{"compound": "MoO(PO4)", "space_group": "P-1", "method": "ML-r2SCAN+U and HSE06", "static k value": 9.3}
{"compound": "BiSbO₄", "space_group": "No. 52", "method": "ML-DFT (r2SCAN)", "static k value": 22.0}